# A fitted model's guesses for possibly hypothetical materials (not calculations)

With ML-r²SCAN, we obtain for RhPdTa2B (C2/m) a volume of 14 Å³/atom. Calculations on triclinic Sb43Zr32 (P-1, no. 2) with ML-r²SCAN yield a volume of 25 Å³/atom. Calculations on monoclinic Ag9Ca3Cu8Ni2Pd6 (C2/m, no. 12) with ML-r²SCAN yield a volume of 16 Å³/atom. With ML-r²SCAN, we obtain for tetragonal Ge5PdZr (P4/mmm, no. 123) a volume of 18 Å³/atom. With ML-r²SCAN, we obtain for BaScHO2 (Imma) a volume of 15 Å³/atom. Calculations on orthorhombic MgO5W2 (Cmcm, no. 63) with ML-r2SCAN+U yield a volume of 12 Å³/atom. Calculations on rhombohedral CeFe2O6Rb2 (R-3m, no. 166) with ML-r2SCAN+U yield a volume of 17 Å³/atom. With ML-rev-vdW-DF2, we obtain for trigonal CeTe (cerium monotelluride) (P-3m1, no. 164) a volume of 32 Å³/atom. Calculations on PdGa4Se7 (P-3m1) with ML-r2SCAN+D4 yield a volume of 25 Å³/atom. With ML-HSE06, we obtain for C2H5N3S2 (P21/c) a volume of 12 Å³/atom. Calculations on monoclinic Ca3Fe3NbO14Si2 (P2_1, no. 4) with ML-r2SCAN+U yield a volume of 13 Å³/atom. With ML-r2SCAN+rVV10, we obtain for orthorhombic Bi6HfMn3S18Ti2 (Pcca, no. 54) a volume of 22 Å³/atom. Calculations on TiFeNiRu (Pmmm) with ML-r²SCAN yield a volume of 13 Å³/atom. With ML-r²SCAN, we obtain for LaTaFeO (P4/nmm) a volume of 17 Å³/atom. With ML-r2SCAN+U+rVV10, we obtain for trigonal AgCl6K2Os (P-3m1, no. 164) a volume of 25 Å³/atom. Calculations on rhombohedral Nb3Ni6Ta4 (R-3m, no. 166) with ML-r²SCAN yield a volume of 14 Å³/atom. With ML-r²SCAN, we obtain for monoclinic Ga9N15Sc2Y4 (Pm, no. 6) a volume of 13 Å³/atom. Calculations on trigonal AsOSrZn (P-3m1, no. 164) with ML-r²SCAN yield a volume of 20 Å³/atom. With ML-r²SCAN, we obtain for tetragonal Ga2Pt2TaTi3 (P4/mmm, no. 123) a volume of 16 Å³/atom. Calculations on orthorhombic B7CoSc3 (Cmcm, no. 63) with ML-r²SCAN yield a volume of 9.6 Å³/atom. With ML-r2SCAN+rVV10, we obtain for Tl6PbBr8 (R-3) a volume of 35 Å³/atom. With ML-r²SCAN, we obtain for orthorhombic BHfPt (Pnma, no. 62) a volume of 14 Å³/atom. With ML-r²SCAN, we obtain for PrYAl6 (P-6m2) a volume of 21 Å³/atom. With ML-r2SCAN+rVV10, we obtain for orthorhombic Ag2Br4CsK (I222, no. 23) a volume of 33 Å³/atom.